Approximate values from a learned model for known or invented materials (not calculations).

monolayer α-In2Se3 (octahedral In down) on NbN(100) | ML-r²SCAN+rVV10 with HSE06 band edges (remark: this method failed a lab check) | n-type SBH: -0.41 eV
1L PbI2 contacted by Ag (110) | ML-r²SCAN+rVV10 with HSE06 band edges (remark: this method failed a lab check) | n-type SBH: -0.26 eV
1L GaSe contacted by Rh (110) | ML-r²SCAN+rVV10 with HSE06 band edges (remark: this method failed a lab check) | n-type SBH: 1.02 eV
1L GeSe contacted by Pt (111) | ML-r²SCAN+rVV10 with HSE06 band edges (remark: this method failed a lab check) | n-type SBH: 1.04 eV